{"compound": "monoclinic Sr2O(SO4)", "space_group": "#12", "method": "ML-r2SCANh", "εs": 7.9}
{"compound": "tetragonal Nb5Mo4Zn", "space_group": "#123", "system": "neutral missing Nb atom, Nb-rich", "method": "ML-r²SCAN", "energy of formation [eV]": 3.04}
{"compound": "Tb5In2O12", "space_group": "C2/m", "system": "(100) surface", "method": "ML-r2SCAN+rVV10", "work function [eV]": 5.07}
{"compound": "cubic LiPo4Te3", "space_group": "#221", "system": "neutral missing Li atom, Li-rich", "method": "ML-r2SCAN+rVV10", "energy of formation [eV]": 1.53}